Output of a DFT surrogate (not simulated directly).

ML-r2SCAN+rVV10 gives 67ZrO2–26.6HfO2–6.4Y2O3 glass (mol%) (remark: a learned potential made the glass) a gravimetric density of 6.49 g/cm³. ML-r2SCAN meta-GGA gives amorphous Ni52Mo26Cu22 (remark: a learned potential made the glass) a gravimetric density of 9.48 g/cm³.